Estimated by a model fitted to DFT

Calculations on NdGa₂(10-11) (P6/mmm)/CaAg(010) (Cmcm) with ML-predicted r2SCAN+rVV10 yield a work of separation W_sep of 1.54 J/m2.

Calculations on Fm-3m Pb(111) on P63/mmc Nb2GaC(0001) with ML-predicted r2SCAN+rVV10 yield a work of separation W_sep of 2.66 J/m2.

Calculations on Gd₂BiO₂(101) (I4/mmm)/Sr₂NI(0001) (R-3m) with ML-predicted r2SCAN+rVV10 (remark: this method failed a lab check: work of separation) yield a work of separation W_sep of 0.85 J/m2.

With ML-predicted r2SCAN+rVV10, we obtain for Mg₃Nb₆O₁₁(0001) (P-3m1)/4H SiC(10-10) a work of separation W_sep of 2.24 J/m2.

Calculations on Mo₂N(001) (I4₁/amd)/Sr₂Ru₃O₁₀(100) (C2/m) with ML-predicted r2SCAN+rVV10 yield a work of separation W_sep of 2.49 J/m2.

Calculations on HfZrO₄(001) (P2₁) [ferroelectric hafnia (100)]/CdAs₂O₆(10-12) (P-31m) with ML-predicted r2SCAN+rVV10 yield a work of separation W_sep of 1.55 J/m2.

With ML-predicted r2SCAN+rVV10, we obtain for Cd(0001)/BN(0001) (layered boron nitride structure) (remark: this method failed its lab check) a work of separation W_sep of 0.29 J/m2.

With ML-predicted r2SCAN+rVV10, we obtain for Hf₂S(10-10) (P6₃/mmc)/Co₂AlSi₂(11-20) (P-3m1) a work of separation W_sep of 2.61 J/m2.

With ML-predicted r2SCAN+rVV10, we obtain for CsCl(100) (Pm-3m)/Cu₃TaTe₄(100) (P-43m) a work of separation W_sep of 0.48 J/m2.

With ML-predicted r2SCAN+rVV10, we obtain for Pd(001)/TiSi₂(001) (C49 structure) (remark: this method has passed no lab check, and failed one on pairs that react) a work of separation W_sep of 4.7 J/m2.

Calculations on FeSn(10-10) (P6/mmm)/GdAlO₃(110) (Pnma) with ML-predicted r2SCAN+rVV10 (remark: this method failed a lab check: work of separation) yield a work of separation W_sep of 1.16 J/m2.

With ML-predicted r2SCAN+rVV10, we obtain for SrMg(110) (Pm-3m)/ScB₁₂(110) (Fm-3m) a work of separation W_sep of 2.72 J/m2.

Calculations on ZrTe(10-11) (P-6m2)/Fe₃Al₂Si₄(010) (Cmcm) with ML-predicted r2SCAN+rVV10 yield a work of separation W_sep of 3.02 J/m2.

With ML-predicted r2SCAN+rVV10, we obtain for NbSe₂(0001) (P6₃/mmc)/NbN(10-10) (P-6m2) a work of separation W_sep of 0.6 J/m2.

Calculations on In(110) (I4/mmm)/MgBe₂N₂(10-11) (P-3m1) with ML-predicted r2SCAN+rVV10 (remark: this method failed a lab check: work of separation) yield a work of separation W_sep of 0.38 J/m2.

With ML-predicted r2SCAN+rVV10, we obtain for Zr₂InN(0001) (P6₃/mmc)/YScO₃(100) (Pnma) (remark: this method failed a lab check: work of separation) a work of separation W_sep of 2.29 J/m2.